Estimates, from a fitted model

Table. ML-estimated band gap [eV].
P0.059Ge0.7408Si0.1852Sb0.015: 0.81
GaTeCuO: 1.10
K3Sb2I9: 2.00
HfS1.56Te0.44: 1.11
Ba5Sn2As6: 0.46
CaCo2Se4 (space group Fd-3m): 0.48
CTe2: 1.70
AgNaTe2: 0.53